Rough figures, taken from calculations and perturbed at random.

The approximate r2SCAN+rVV10 with HSE06 band edges number for the p-type barrier height of P6/mmm TaB2(10-11) on Imma NiFe2O4(100) [spinel (110)] (remark: this method failed a lab check: a barrier's change between two metals on one substrate) is about 1.70 eV.
The table lists the approximate r2SCAN+rVV10 with HSE06 band edges p-type barrier height for V3B4(001) on top of AgIn5Se8(001) (remark: this method failed a lab check: a barrier's change between two metals on one substrate) as about 0.5 eV.
The approximate r2SCAN+rVV10 with HSE06 band edges result for the p-type barrier height of NiSi2(111)/InSe monolayer (remark: this method failed a lab check: a barrier's change between two contacts, against spectra) is about 1.8 eV.
Approximate r2SCAN with HSE06 band edges | a TaV2 contact on AlGaN2(10-10) (remark: this method failed its lab check) | p-type barrier height | about 2.98 eV
The approximate r2SCAN with hybrid band edges valence band offset (GaN relative to Al0.7Sm0.3O1.5) for GaN with an Al0.7Sm0.3O1.5 overlayer (remark: a learned potential made the glass; 4f levels left out) is about 1.3 eV.
The approximate r2SCAN+rVV10 with HSE06 band edges p-type barrier height for hexagonal C(0001) on top of SiS2(100) (remark: this method failed a lab check: a barrier's change between two metals on one substrate) is about 2.91 eV.
Method: approximate r2SCAN with HSE06 band edges; property: p-type barrier height; structure: a WIr3 contact on ZnO(10-10) (remark: this method failed its lab check); value: 2.4 eV.
With exchange and correlation described by approximate r2SCAN with HSE06 band edges, the p-type barrier height for PdSn on AlGaAs2(001) (remark: this method failed its lab check) is 0.70 eV.
Approximate r2SCAN with HSE06 band edges predicts the p-type barrier height for crystalline Mo on amorphous Al2O3 (remark: a learned potential made the glass; doubtful) to be about 4.3 eV.
Property: p-type barrier height; system: TaO2(110) on top of Sr3SiO(010) (remark: this method failed a lab check: a barrier's change between two metals on one substrate); approximate r2SCAN+rVV10 with HSE06 band edges value: about -0.04 eV.
This section concerns Bi(01-12) on top of Ag2O(110) (remark: this method failed a lab check: a barrier's change between two metals on one substrate), whose p-type barrier height in approximate r2SCAN+rVV10 with HSE06 band edges is 1.01 eV.
With exchange and correlation described by approximate r2SCAN+rVV10 with HSE06 band edges, the p-type barrier height for VN(100) on top of tetragonal BaTiO3(100) (remark: this method failed a lab check: a barrier's change between two metals on one substrate) is about 3.56 eV.
[approximate r2SCAN+rVV10 with HSE06 band edges] The p-type barrier height for PrHg(110) on top of Ag2MoO4(110) (remark: this method failed a lab check: a barrier's change between two metals on one substrate; 4f levels left out) is about 2.2 eV.
